Machine-learning estimates, not calculations

Crystal, Space group, System, Method, Remark, Result
cassiterite (O₂Sn), -, As_O–Sb_Sn, surrogate HSE06, shallow levels aren't counted, transition level above valence band (+1/0) 1.73 eV
monoclinic HfO₂, "P2₁/c, no. 14", Lu_Hf–Naᵢ, estimated HSE06, shallow levels aren't counted, transition level above valence band (0/-1) 5.65 eV
3C-CSi, "F-43m, no. 216", Al_C–Zr_Si, ML-predicted HSE06, shallow levels aren't counted, transition level above valence band (+1/0) 1.02 eV
GaInO₄Zn, "P2/m, no. 10", "Si_Ga–Zr_Zn, ordered alloy structure", ML-estimated HSE06, -, binding energy (positive if they attract) (between neutral defects) -0.42 eV
α-Al2O3, R-3c, Li on Al's site next to Y on Al's site, surrogate HSE06, shallow levels aren't counted, transition level above valence band (-1/-2) 1.76 eV
HfO₄Zr, "Pc, no. 7", "Re_Hf–Mnᵢ, ordered alloy structure", ML-HSE06, -, binding energy (positive if they attract) (Re_Hf(-2) + Mn_i(-1) → Re_Hf–Mn_i(-3)) 0.9 eV
Co, P63/mmc, "S migration by the vacancy mechanism, hcp, on Co's site, paired with a vacancy of Co", ML-predicted r2SCAN, -, migration barrier 0.79 eV
rutile GeO₂, "P4₂/mnm, no. 136", Ta_Ge–Nᵢ, estimated HSE06, -, binding energy (positive if they attract) (Ta_Ge(+1) + N_i(+2) → Ta_Ge–N_i(+3)) -0.61 eV
monoclinic O₂Zr, -, W_Zr–Fᵢ, estimated HSE06, -, binding energy (positive if they attract) (W_Zr(-1) + F_i(-1) → W_Zr–F_i(-2)) -0.05 eV
Ge, -, Bi_Ge–Oᵢ, ML-predicted HSE06, -, binding energy (positive if they attract) (between neutral defects) 0.01 eV
AlN, -, Y_Al–Clᵢ, estimated HSE06, -, binding energy (positive if they attract) (Y_Al(0) + Cl_i(-1) → Y_Al–Cl_i(-1)) 0.65 eV
alpha-quartz O₂Si, -, F_O–Sb_Si, surrogate HSE06, shallow levels aren't counted, transition level above valence band (+2/0) 2.44 eV